Estimated by a model fitted to DFT

B4 ZnO, nearest-neighbor pair of a Fe atom occupying a Zn site and Ag substituting for Zn
functional: ML-HSE06
binding energy with pair and constituents neutral: 1.31 eV

InGaZnO4 (P2/m), Sc on the Zn sublattice and a single Ba atom replacing Zn side by side, an ordered alloy
functional: ML-predicted HSE06
fixed-charge binding energy (q = +2): -0.07 eV